Task: estimate the ML-r²SCAN result for MgZn₃Te₄ in P-43m.
Answer: mean linear thermal expansion at 300 K 8.0 ppm/K

Task: estimate the ML-r²SCAN, quasi-harmonic to first order result for Mg₂SiO₄ in I-42d.
Answer: mean linear thermal expansion at 300 K by r2SCAN 0.5 10⁻⁶/K

Q: What does ML-r²SCAN give for FeCr₂ in Fd-3m?
A: The mean linear thermal expansion at 300 K is 8.0 ppm/K.

Q: What does ML-r²SCAN give for CaY₆Ga₂₀Co₃ in P4mm?
A: The mean linear thermal expansion at 300 K is 13.7 ppm/K.

Q: What does ML-r²SCAN, quasi-harmonic to first order give for RuVO₃ in C2/m?
A: The mean linear thermal expansion at 300 K by r2SCAN is 4.6 10⁻⁶/K.

Q: What does ML-r²SCAN give for Be21Ni3P8 in P-3m1?
A: The mean linear thermal expansion at 300 K is 12.4 ppm/K.

Task: estimate the ML-r²SCAN result for H31C30SNO4 in Pc.
Answer: mean linear thermal expansion at 300 K 24.0 ppm/K

Q: What does ML-r²SCAN, quasi-harmonic to first order give for BeMo₆O₁₂ in R3?
A: The mean linear thermal expansion at 300 K by r2SCAN is 4.2 10⁻⁶/K.

Task: estimate the ML-r²SCAN, quasi-harmonic to first order result for Hf₄BN₂ in Imma.
Answer: mean linear thermal expansion at 300 K by r2SCAN 5.9 10⁻⁶/K

Task: estimate the ML-r²SCAN, quasi-harmonic to first order result for TaOP in P2₁/c.
Answer: mean linear thermal expansion at 300 K by r2SCAN 5.2 10⁻⁶/K

Q: What does ML-r²SCAN, quasi-harmonic to first order give for Zr₂Co₃Ga in P6₃/mmc?
A: The mean linear thermal expansion at 300 K by r2SCAN is 10.5 10⁻⁶/K.

Q: What does ML-r²SCAN, quasi-harmonic to first order give for Mn₂Fe₃Cr₄ in I4/mmm?
A: The mean linear thermal expansion at 300 K by r2SCAN is 12.6 10⁻⁶/K.